Formula	Symmetry	Theory	Refractive index at long wavelengths
KNb2PS10	Pca21	ML-r2SCAN+rVV10 shifted to the HSE06 gap	2.42
AsHoS$_4$	#2	ML-r2SCAN+rVV10 shifted to the HSE06 gap	2.42
NiO$_6$Pb$_2$U	#14	ML-r2SCAN shifted to the HSE06 gap	2.39
Br$_3$H$_9$Sb$_9$	#2	ML-r2SCAN+rVV10 shifted to the HSE06 gap	2.89
BaO$_6$TaV	#149	ML-r2SCAN shifted to the HSE06 gap	2.12
Cs2CdGeSe4	I-42m	ML-r2SCAN+rVV10 shifted to the HSE06 gap	2.23
Ag$_3$Be$_2$Cl$_{12}$Na$_3$Zn	#14	ML-r2SCAN+rVV10 shifted to the HSE06 gap	1.76
SnB2SO4	Pc	ML-r2SCAN shifted to the HSE06 gap	2.02
La$_2$MgS$_4$	#73	ML-r2SCAN+rVV10 shifted to the HSE06 gap	2.30
Sr2Co(SeO3)2Cl2	Pnnm	ML-r2SCAN+U shifted to the HSE06 gap	1.80
Ag$_2$FrRb$_3$Sb$_2$	#6	ML-r2SCAN+rVV10 shifted to the HSE06 gap	2.60
Na3Li2Hf3AgS9	C2/m	ML-r2SCAN shifted to the HSE06 gap	2.50
Mg$_2$NiO$_5$Zn$_2$	#166	ML-r2SCAN+U shifted to the HSE06 gap	1.93
CoF$_6$Mn	#148	ML-r2SCAN+U shifted to the HSE06 gap	1.76
F$_{12}$Ge$_5$	#57	ML-r2SCAN+rVV10 shifted to the HSE06 gap	1.67
Au$_3$CoO$_{11}$Y$_3$	#15	ML-r2SCAN shifted to the HSE06 gap	2.48
Cs$_3$I$_6$Rb$_2$Tl	#12	ML-r2SCAN+rVV10 shifted to the HSE06 gap	1.79
AgCeSe$_5$V	#15	ML-r2SCAN shifted to the HSE06 gap	3.48
CrSc2NaK2Br12	C2	ML-r2SCAN+U+rVV10 shifted to the HSE06 gap	1.82
cesium cadmium fluoride (CsCdF3)	I4/mcm	ML-r2SCAN shifted to the HSE06 gap	1.562
MgAu2F12	C2/c	ML-r2SCAN shifted to the HSE06 gap	1.73
Fe$_2$I$_8$Tl	#12	ML-r2SCAN+U+rVV10 shifted to the HSE06 gap	2.59
Al$_3$K$_2$NaSe$_6$	#4	ML-r2SCAN+rVV10 shifted to the HSE06 gap	2.10
RbTeTl	#129	ML-r2SCAN+rVV10 shifted to the HSE06 gap	2.70
Ge$_3$N$_2$O$_3$	#36	ML-r2SCAN shifted to the HSE06 gap	1.84
AlLaO$_3$	#140	ML-r2SCAN shifted to the HSE06 gap	2.04
As$_6$Ba$_8$Br$_{24}$Fe$_9$O$_{14}$	#64	ML-r2SCAN+U+rVV10 shifted to the HSE06 gap	1.96
C$_3$H$_3$F$_3$NNaO$_3$S	#62	ML-r2SCAN+rVV10 shifted to the HSE06 gap	1.495
Cs3Na(SeO4)2	C2/m	ML-r2SCAN shifted to the HSE06 gap	1.63
Fe$_{11}$MnO$_{28}$Ti$_6$	#1	ML-r2SCAN+U shifted to the HSE06 gap	2.32
TlPdCl6	R-3	ML-r2SCAN+rVV10 shifted to the HSE06 gap	2.57
BaCuF$_7$V	#5	ML-r2SCAN+U shifted to the HSE06 gap	1.553